Rough figures, taken from calculations and perturbed at random

Interstitial H next to interstitial O in HfZrO4 in Pc (an ordered alloy) was studied in approximate HSE06, where its (+/−) CTL above the VBM equals 2.05 eV.

Within approximate HSE06, Ga on Si's site next to Mg on Si's site in 4H-SiC in P63mc is found to have a (2−/3−) CTL above the VBM of 1.94 eV.

A Cd_In-Cd_In pair in zinc-blende indium phosphide was studied in approximate HSE06 (remark: the host may rearrange around Cd_In–Cd_In(+1)), where its (+/−) CTL above the VBM equals 0.26 eV.

Within approximate HSE06, a V_O-N_O pair in cuprite cuprous oxide is found to have a (0/−) CTL above the VBM of 0.56 eV.

Within approximate HSE06, C on Al's site next to N on O's site in alpha-Al2O3 in R-3c is found to have a (2−/3−) CTL above the VBM of 7.08 eV.

Within approximate HSE06, a B_Si-B_Si pair in disilicon dinitride oxide (Si2N2O) in Cmc2_1 (remark: the host may rearrange around B_Si–B_Si(0)) is found to have a (0/−) CTL above the VBM of 1.62 eV.

A Si_Ga-Li_Ga pair in hexagonal gallium nitride was studied in approximate HSE06, where its (+/0) CTL above the VBM equals -0.32 eV.

A V_S-Mo_W pair in 2H-tungsten disulfide in P6_3/mmc was studied in approximate HSE06, where its (0/−) CTL above the VBM equals 0.67 eV.